Estimated by a model fitted to DFT

Within ML-estimated r2SCAN+rVV10, TiC(100) covered by LaNi2(100) is found to have an interfacial work of separation of 2.63 J/m2.

TaSi2(10-10) covered by PtSe2(0001) was studied in ML-estimated r2SCAN+rVV10, where its interfacial work of separation equals 1.33 J/m2.

Au(110) covered by PtCoO2(0001) was studied in ML-estimated r2SCAN+rVV10, where its interfacial work of separation equals 3.57 J/m2.

P6222 NbSi2(10-10) on F-43m HfPdSn(100) was studied in ML-estimated r2SCAN+rVV10 (remark: this method failed a lab check: work of separation), where its interfacial work of separation equals 3.09 J/m2.

Within ML-estimated r2SCAN+rVV10, I-4 BAsO4(100) on Pbcn AlTaO4(010) is found to have an interfacial work of separation of 0.66 J/m2.

TiAlN2(110) [rock salt (100)] covered by 1T'-MoTe2(001) was studied in ML-estimated r2SCAN+rVV10, where its interfacial work of separation equals 0.82 J/m2.

CsF(100) covered by Cs2O(10-14) was studied in ML-estimated r2SCAN+rVV10, where its interfacial work of separation equals 0.43 J/m2.

Ba2ZnN2(101) covered by TaB(001) was studied in ML-estimated r2SCAN+rVV10 (remark: this method failed a lab check: work of separation), where its interfacial work of separation equals 1.45 J/m2.

P4132 Nb3Al2C(110) on Fm-3m SrF2(110) was studied in ML-estimated r2SCAN+rVV10 (remark: this method failed a lab check: work of separation), where its interfacial work of separation equals 0.9 J/m2.

Within ML-estimated r2SCAN+rVV10, GaAs(100) covered by Ni3Ge(100) (remark: this method failed a lab check: work of separation) is found to have an interfacial work of separation of 3.57 J/m2.

Within ML-estimated r2SCAN+rVV10, Im-3m Li(100) on I41/a CaWO4(001) (remark: this method failed a lab check: work of separation) is found to have an interfacial work of separation of 0.95 J/m2.

Within ML-estimated r2SCAN+rVV10, hexagonal NbN(10-10) covered by tetragonal MoO2(101) is found to have an interfacial work of separation of 2.19 J/m2.

P63/mmc Pt2B(10-10) on R-3m RbErO2(0001) was studied in ML-estimated r2SCAN+rVV10 (remark: this method failed a lab check: work of separation), where its interfacial work of separation equals 0.56 J/m2.

I41/amd Mo2N(101) on F-43m AlSb(110) was studied in ML-estimated r2SCAN+rVV10 (remark: this method failed a lab check: work of separation), where its interfacial work of separation equals 3.2 J/m2.

B-terminated aluminium diboride-structured ScB2(11−21) with a Cu(111) overlayer was studied in ML-estimated r2SCAN+rVV10 (remark: this method has passed no lab check, and failed one on pairs that react), where its interfacial work of separation equals 3.68 J/m2.

Within ML-estimated r2SCAN+rVV10, NaBr(100) covered by Cr2AlC(0001) (remark: this method failed a lab check: work of separation) is found to have an interfacial work of separation of 0.55 J/m2.

Within ML-estimated r2SCAN+rVV10, CuCl(110) covered by Nb21S8(110) (remark: this method failed a lab check: work of separation) is found to have an interfacial work of separation of 2.5 J/m2.

Within ML-estimated r2SCAN+rVV10, YCuS2(001) covered by ThNi2(10-11) (remark: this method failed a lab check: work of separation) is found to have an interfacial work of separation of 1.29 J/m2.

Be(0001) covered by Cu(111) was studied in ML-estimated r2SCAN+rVV10, where its interfacial work of separation equals 3.47 J/m2.

SiO2(100) [I-42d] covered by β-W(100) was studied in ML-estimated r2SCAN+rVV10 (remark: this method failed a lab check: work of separation), where its interfacial work of separation equals 2.82 J/m2.

Within ML-estimated r2SCAN+rVV10, P63/mmc Co(10-10) on P212121 BaGeO3(001) (remark: this method failed a lab check: work of separation) is found to have an interfacial work of separation of 0.75 J/m2.

DyH2(110) covered by ZrGe(010) was studied in ML-estimated r2SCAN+rVV10, where its interfacial work of separation equals 2 J/m2.

Within ML-estimated r2SCAN+rVV10, V2C(010) covered by CaTi2O4(001) is found to have an interfacial work of separation of 3.53 J/m2.

La(111) on TiAl-ended Ti3AlC(001) (antiperovskite structure) was studied in ML-estimated r2SCAN+rVV10 (remark: this method has passed no lab check, and failed one on pairs that react), where its interfacial work of separation equals 2.18 J/m2.